Surrogate-model predictions

Compound; Space group; System; Theory; Migration barrier [eV]
MgO; Fm-3m; As migration by the interstitial mechanism, rock-salt, charge +1; ML-estimated HSE; 1.17
BeO; P6_3mc, hexagonal; interstitial bromine (Br_i) diffusion, wurtzite, q = +3; ML-predicted r²SCAN; 2.67